Machine-learning estimates, not calculations

{"compound": "beta-trisilicon tetranitride", "system": "Si–Re defect pair (Si_N–Re_Si)", "method": "surrogate HSE06", "remark": "shallow levels aren't counted", "(+/0) CTL above the VBM [eV]": 2.66}